Predictions of a model fitted to DFT for known or invented materials

When Rh14In2Al9Ti6Ca6 (space group #5) is calculated with ML-r²SCAN, the optical reflectivity R at 633 nm is 52 %.
When SmLiSn intermetallic (space group #62) is calculated with ML-r²SCAN, the optical reflectivity R at 633 nm is 48 %.
We ran ML-r²SCAN on Sc5Ir2 intermetallic (space group #15) and found that its optical reflectivity R at 633 nm is 49 %.
We ran ML-r²SCAN on Pd16Ag6Zn9V3Al2 (space group #6) and found that its optical reflectivity R at 633 nm is 63 %.
When W2Ti2Ge2C (space group #12) is calculated with ML-r²SCAN, the optical reflectivity R at 633 nm is 52 %.
We ran ML-r²SCAN on AgSn4Pd2Pt intermetallic (space group #12) and found that its optical reflectivity R at 633 nm is 69 %.
When Al5Co3Si3Ni2Ir2 (space group #1) is calculated with ML-r²SCAN, the optical reflectivity R at 633 nm is 49 %.
When Al2Zn3Si12Hg9P8Au6 (space group #8) is calculated with ML-r²SCAN, the optical reflectivity R at 633 nm is 44 %.
We ran ML-r²SCAN on BaCd2As4 (barium cadmium arsenide) (space group #71) and found that its optical reflectivity R at 633 nm is 36 %.
When GeSn5 (space group #65) is calculated with ML-r²SCAN, the optical reflectivity R at 633 nm is 81 %.
When Ta2NbPt intermetallic (space group #131) is calculated with ML-r²SCAN, the optical reflectivity R at 633 nm is 63 %.
When SiMo10 (space group #12) is calculated with ML-r²SCAN, the optical reflectivity R at 633 nm is 61 %.